Machine-learned estimates follow: all values approximate what the named method would give, and none is a calculation or measurement. Some random noise has been added.

For a pair made of the vanadium interstitial and a Cr dopant on a Si site in zinc-blende Si$_{0.5}$Ge$_{0.5}$ (F-43m, an ordered alloy), surrogate hybrid DFT (HSE06) gives the E$_{bind}$ (neutral defects, > 0 is attractive) as about 2.6 eV.
For the interstitial detachment energy (cost of moving the added interstitial far from the cluster, all species neutral) for interstitial chlorine attached to a cluster of three Te substituted next to a vacancy in Si-I, the surrogate hybrid DFT (HSE06) value is about 2.6 eV.
For the PtSn/Si(110) heterointerface hosting one aluminum atom in an interstitial position (remark: an idealized interface), we find the surrogate DFT (r2SCAN) best-site segregation energy (interface minus semiconductor interior) to be about -2.3 eV.
The surrogate DFT (r2SCAN) value of the interface segregation energy for one gold atom in an interstitial position at the interface of WB (relaxed from COD 9008954) on Si(110) (remark: an idealized interface) is -2.7 eV.
For the trapping energy (energy released when the neutral cluster binds one more neutral interstitial) of the defect in diamond cubic Si (Fd-3m) made by adding interstitial boron to a single B3V defect, surrogate hybrid DFT (HSE06) yields 5.18 eV.
In the case of aluminum at an interstitial site next to sodium at an interstitial site in ordered Hf₀.₅Zr₀.₅O₂ (Pc, ordered alloy phase), the binding energy E_b (neutral defects, > 0 is attractive) from surrogate hybrid DFT (HSE06) is 0.0 eV.
When a film of Zn(0001) on β-NaFeO2-type LiGaO<sub>2</sub>(100) with 11.6 boron atoms per square nanometre at the interface (remark: this method failed a lab check: a work of adhesion's change between two substrates) is treated with surrogate r²SCAN+rVV10, the relaxed adhesion energy (work per area to split the interface, minimized over which surface keeps the impurity) is 1.5 J/m^2.
The complex binding energy for neutral defects (energy cost of separating the pair) obtained with surrogate hybrid DFT (HSE06) for Ru on Ge's site next to Sr on Ge's site in zinc-blende SiGe (F-43m, an ordered alloy) is about 1.2 eV.
What does surrogate hybrid DFT (HSE06) give for the binding energy (positive if they attract) (between neutral defects) of Co on Zr's site next to Mg on Zr's site in HfZrO4 (Pc, an ordered alloy)? 0.47 eV.
Our surrogate hybrid DFT (HSE06) estimate of the pairwise binding energy for a complex of an added silver atom on top of the layer and the gold adatom at nearest-neighbour separation in 1L-WSe<sub>2</sub> (remark: all defects neutral) is 2.42 eV.
The surrogate DFT (r2SCAN) value of the segregation energy (dopant energy at the best interface site minus that inside the semiconductor) for an interstitial gold atom at the buried interface of RhSi-covered Si(100) (remark: an idealized interface) is -2.3 eV.
Next is interstitial hafnium at the plane of contact between W and Si(100) (remark: an idealized interface), where surrogate DFT (r2SCAN) puts the interfacial dopant segregation energy at about -2.7 eV.
